Machine-learning estimates, not calculations

Q: What does ML-HSE06 give for the Mg–Be complex (Mg_{Hf}–Beᵢ) in monoclinic hafnia (remark: shallow levels aren't counted)?
A: The (0/-2) charge transition level below the CBM is 0.67 eV.